- NP in P63mc, temperature: 300: ML-DFT-r2SCAN mean lattice thermal conductivity with one isotope of each element at 300 K by the Boltzmann equation in r2SCAN 180 W/(m K)
- rhombohedral NaAlO₂ in R-3m, rhombohedral: ML-DFT-r2SCAN mean lattice thermal conductivity with one isotope of each element at 300 K by the Boltzmann equation in r2SCAN 25 W/(m K)
- orthorhombic ZnGa₂Ge₂O₈ in Cmce, orthorhombic, evaluated at temperature T = 300 K: ML-DFT-r2SCAN isotopically pure lattice thermal conductivity 9 W/(m K)
- cubic ZnIn₂S₄ in Fd-3m, cubic, evaluated at temperature T = 300 K: ML-DFT-r2SCAN isotopically pure lattice thermal conductivity 7 W/(m K)